Surrogate-model predictions

1. monoclinic HfO2, In on Hf's site next to interstitial Ni: surrogate HSE06 binding energy for In_Hf(-1) + Ni_i(-2) → In_Hf–Ni_i(-3) 0.28 eV
2. wurtzite GaN, Br on N's site next to interstitial Co: ML-predicted HSE06 binding energy of the complex formed via Br_N(+2) + Co_i(+2) → Br_N–Co_i(+4) -1.76 eV
3. 4H-SiC (P63mc), N at a site normally held by C immediately neighbouring the Mn interstitial: ML-predicted HSE06 energy released by the reaction N_C(+1) + Mn_i(-1) → N_C–Mn_i(0) 1.01 eV
4. wurtzite AlN, Ca_Al-Sc_Al pair: estimated HSE06 binding energy of the 0 complex 0.01 eV
5. α-quartz SiO2, single Si vacancy and one Cu atom in an interstitial position side by side: ML-HSE06 binding energy of the complex formed via v_Si(0) + Cu_i(+1) → v_Si–Cu_i(+1) 2.71 eV
6. diamond cubic Si (Fd-3m), one Li atom in an interstitial position adjacent to interstitial H: estimated HSE06 neutral complex dissociation energy 1.59 eV
7. InGaZnO4 (P2/m), V_In-Be_i pair, an ordered alloy: surrogate HSE06 energy gain upon v_In(-2) + Be_i(+2) → v_In–Be_i(0) 3.78 eV
8. α-alumina (R-3c, no. 167), chlorine at an interstitial site neighboring vanadium at an interstitial site: estimated HSE06 binding energy Eb ((Cl_i–vanadium_i)^2- from Cl_i^- + vanadium_i^-, > 0 is attractive) 0.66 eV